Estimates from a network trained on simulations for known or invented materials

crystal; space group; case; method; remark; result
CdAl4As4Se; Cm; (001) surface; ML-r²SCAN; -; surface energy per unit area 0.75 J m-2
film of P-6m2 WN(10-10) on R-3m P(0001); -; -; ML-r²SCAN+rVV10; this method failed a lab check; W_sep 0.58 J m-2